Estimated by a model fitted to DFT

4H-silicon carbide (P6_3mc, no. 186), substitutional aluminum on the silicon site neighboring substitutional antimony on the carbon site (Al_{Si}–Sb_{C}) by estimated HSE06 → Eb for (Al_{Si}-Sb_{C})^• formed from Al_{Si}^× + Sb_{C}^• (isolated defects minus complex) 1.1 eV
beta-gallium(III) oxide, fluorine in an interstitial position neighboring manganese in an interstitial position (F_{i}–Mn_{i}) by ML-HSE06 → Eb for neutral defects (isolated defects minus complex) 2.98 eV
2H-aluminum nitride, substitutional arsenic on the nitrogen site neighboring substitutional tin on the aluminum site (As_{N}–Sn_{Al}) by ML-estimated HSE06 → Eb for (As_{N}-Sn_{Al})^•• formed from As_{N}^• + Sn_{Al}^• (isolated defects minus complex) -0.42 eV
beta-silicon nitride, substitutional cadmium on the silicon site neighboring hydrogen in an interstitial position (Cd_{Si}–H_{i}) by estimated HSE06 → Eb for neutral defects (isolated defects minus complex) 4.54 eV
monoclinic zirconium dioxide (P2_1/c, no. 14), substitutional yttrium on the zirconium site neighboring beryllium in an interstitial position (Y_{Zr}–Be_{i}) by ML-estimated HSE06 → Eb for neutral defects (isolated defects minus complex) 3.82 eV
α-Al2O3 (R-3c), Ga on Al's site next to Se on O's site by surrogate HSE06 → Eb for (Ga_{Al}-Se_{O})^••• formed from Ga_{Al}^× + Se_{O}^••• (isolated defects minus complex) 0.33 eV
h-boron nitride, boron on the nitrogen site neighboring substitutional tungsten on the boron site (B_{N}–W_{B}) by ML-predicted HSE06 → Eb for neutral defects (isolated defects minus complex) 4.41 eV
cubic gallium arsenide, arsenic on the gallium site neighboring substitutional germanium on the gallium site (As_{Ga}–Ge_{Ga}) by ML-estimated HSE06 → Eb for (As_{Ga}-Ge_{Ga})^• formed from As_{Ga}^× + Ge_{Ga}^• (isolated defects minus complex) 0.08 eV
monoclinic hafnia, substitutional molybdenum on the hafnium site neighboring substitutional scandium on the hafnium site (Mo_{Hf}–Sc_{Hf}) by ML-HSE06 → Eb for (Mo_{Hf}-Sc_{Hf})′′ formed from Mo_{Hf}′ + Sc_{Hf}′ (isolated defects minus complex) -0.19 eV
zinc-blende indium phosphide (F-43m, no. 216), substitutional boron on the indium site neighboring potassium in an interstitial position (B_{In}–K_{i}) by estimated HSE06 → Eb for (B_{In}-K_{i})^• formed from B_{In}^× + K_{i}^• (isolated defects minus complex) 0.07 eV
wurtzite gallium nitride (P6_3mc, no. 186), substitutional scandium on the gallium site neighboring copper in an interstitial position (Sc_{Ga}–Cu_{i}) by ML-estimated HSE06 → Eb for (Sc_{Ga}-Cu_{i})′ formed from Sc_{Ga}^× + Cu_{i}′ (isolated defects minus complex) 0.45 eV
bixbyite indium(III) oxide, substitutional carbon on the indium site neighboring substitutional manganese on the indium site (C_{In}–Mn_{In}) by ML-predicted HSE06 → Eb for (C_{In}-Mn_{In})^• formed from C_{In}^• + Mn_{In}^× (isolated defects minus complex) 0.45 eV
diamond cubic silicon, germanium on a lattice site neighboring chlorine in an interstitial position (Ge_{Si}–Cl_{i}) by estimated HSE06 → Eb for (Ge_{Si}-Cl_{i})^× formed from Ge_{Si}^× + Cl_{i}^× (isolated defects minus complex) -0.05 eV
IGZO (P2/m, no. 10), substitutional cadmium on the zinc site neighboring substitutional iodine on the oxygen site (Cd_{Zn}–I_{O}), modeled as an ordered alloy by ML-HSE06 → Eb for (Cd_{Zn}-I_{O})^• formed from Cd_{Zn}^× + I_{O}^• (isolated defects minus complex) 0.06 eV
ordered Hf0.5Zr0.5O2 (Pc, no. 7), substitutional germanium on the zirconium site neighboring substitutional silicon on the hafnium site (Ge_{Zr}–Si_{Hf}), modeled as an ordered alloy by ML-estimated HSE06 → Eb for (Ge_{Zr}-Si_{Hf})′′ formed from Ge_{Zr}′′ + Si_{Hf}^× (isolated defects minus complex) 0.62 eV
anatase titanium dioxide (I4_1/amd, no. 141), substitutional aluminum on the titanium site neighboring sodium in an interstitial position (Al_{Ti}–Na_{i}) by surrogate HSE06 → Eb for Fermi level at the host's own trapped hole's level (isolated defects minus complex) 0.12 eV
sinoite (disilicon dinitride oxide), substitutional carbon on the oxygen site neighboring copper in an interstitial position (C_{O}–Cu_{i}) by surrogate HSE06 → Eb for EF at midgap (isolated defects minus complex) 2.01 eV
antiferrodistortive STO, substitutional carbon on the oxygen site neighboring substitutional copper on the strontium site (C_{O}–Cu_{Sr}) by surrogate HSE06 → Eb for (C_{O}-Cu_{Sr})^••••• formed from C_{O}^•••••• + Cu_{Sr}′ (isolated defects minus complex) 1.66 eV
zircon-type hafnium silicate, substitutional lanthanum on the silicon site neighboring substitutional phosphorus on the hafnium site (La_{Si}–P_{Hf}) by ML-estimated HSE06 → Eb for EF at the VBM (isolated defects minus complex) 0.86 eV
rock-salt magnesium oxide, substitutional lithium on the magnesium site neighboring substitutional selenium on the oxygen site (Li_{Mg}–Se_{O}) by estimated HSE06 → Eb for (Li_{Mg}-Se_{O})^•• formed from Li_{Mg}^× + Se_{O}^•• (isolated defects minus complex) 2.19 eV
wurtzite beryllium oxide (P6_3mc, no. 186), substitutional arsenic on the oxygen site neighboring substitutional boron on the beryllium site (As_{O}–B_{Be}) by ML-predicted HSE06 → Eb for EF at the CBM (isolated defects minus complex) -0.25 eV
C (Fd-3m), P on C's site next to interstitial H by surrogate HSE06 → Eb for (P_{C}-H_{i})^•• formed from P_{C}^• + H_{i}^• (isolated defects minus complex) -1.22 eV
zinc-blende gallium phosphide, substitutional oxygen on the phosphorus site neighboring substitutional yttrium on the gallium site (O_{P}–Y_{Ga}) by ML-HSE06 → Eb for EF at midgap (isolated defects minus complex) 0.97 eV
ZnO, defect pair of a B substitutional on Zn and a Zr substitutional on Zn by estimated HSE06 → Eb for neutral defects (isolated defects minus complex) -0.61 eV